Estimated by a model fitted to DFT

ML-r2SCAN+rVV10 gives cubic TiIr3(110) on an orthorhombic CaAg(001) substrate a work of separation of 3.3 J/m². ML-r2SCAN+rVV10 gives hexagonal AgCoO2(0001) on a TiO2(100) (P42/mnm) substrate a work of separation of 0.9 J/m². ML-r2SCAN+rVV10 gives hexagonal Ti2GaC(0001) on a triclinic HfZrO4(001) [baddeleyite (001)] substrate (remark: this method failed a lab check: work of separation) a work of separation of 3.2 J/m². ML-r2SCAN+rVV10 gives P63/mmc PtSn(10-11) on Pm-3m YPd3(110) a work of separation of 3 J/m². ML-r2SCAN+rVV10 predicts that orthorhombic ScGe(001) on a cubic CoSi2(110) substrate has a work of separation of 2.5 J/m². ML-r2SCAN+rVV10 gives Pnnm FeP2(101) on C2/m Gd3BiO3(100) a work of separation of 2 J/m². ML-r2SCAN+rVV10 predicts that anti-Ruddlesden–Popper Ca4Bi2O(001) on a cubic Ca3SnO(110) substrate has a work of separation of 0.7 J/m². ML-r2SCAN+rVV10 predicts that tetragonal MoSi2(101) on a cubic HfW2(110) substrate has a work of separation of 5 J/m². ML-r2SCAN+rVV10 predicts that Im-3m Mo(111) on I4/mmm ZrAl3(101) has a work of separation of 4.3 J/m². ML-r2SCAN+rVV10 predicts that rhombohedral Ga2O3(10-11) on a SnSe(010) (Cmcm) substrate has a work of separation of 0.6 J/m². ML-r2SCAN+rVV10 gives orthorhombic ZrPtGe(100) on a bcc Mo(100) substrate a work of separation of 4 J/m². ML-r2SCAN+rVV10 gives R-3c AlF3(01-12) on Pnma Sr2Si(100) a work of separation of 0.7 J/m². ML-r2SCAN+rVV10 gives orthorhombic Hf3AlN(021) on an orthorhombic CoGe2(110) substrate a work of separation of 4 J/m². ML-r2SCAN+rVV10 predicts that tetragonal Cu2ZnGeS4(001) on a TiO2(112) (I41/amd) substrate has a work of separation of 0.5 J/m². ML-r2SCAN+rVV10 predicts that Mg(0001) on YF3(111) (β-YF3 structure) (remark: this method failed a lab check: a work of adhesion's change between two substrates) has a work of separation of 0.5 J/m². ML-r2SCAN+rVV10 gives pyrite CoS2(100) on an orthorhombic Bi2GeO5(110) substrate (remark: this method failed a lab check: work of separation) a work of separation of 0.4 J/m². ML-r2SCAN+rVV10 predicts that tetragonal TaP(001) on a SiO2(001) (I-42d) substrate (remark: this method failed a lab check: work of separation) has a work of separation of 3.2 J/m². ML-r2SCAN+rVV10 gives fcc Cu(100) on a rhombohedral MgCN2(01-12) substrate (remark: this method failed a lab check: work of separation) a work of separation of 0.8 J/m². ML-r2SCAN+rVV10 gives monoclinic Ir4Si5(001) on a chalcopyrite MgGeAs2(100) substrate (remark: this method failed a lab check: work of separation) a work of separation of 2.1 J/m². ML-r2SCAN+rVV10 gives rock-salt HoN(100) on a spinel MgIn2S4(100) substrate a work of separation of 0.7 J/m². ML-r2SCAN+rVV10 predicts that hexagonal Co(0001) on a hexagonal TaB2(10-11) substrate has a work of separation of 4.2 J/m². ML-r2SCAN+rVV10 predicts that orthorhombic VB(010) on a cubic InAs(100) substrate (remark: this method failed a lab check: work of separation) has a work of separation of 3.1 J/m². ML-r2SCAN+rVV10 predicts that P42/ncm AuI(001) on P-3m1 MgCl2(0001) has a work of separation of 0.2 J/m². ML-r2SCAN+rVV10 predicts that hexagonal WC(10-11) on a CsCl-type SmRh(111) substrate has a work of separation of 3.7 J/m².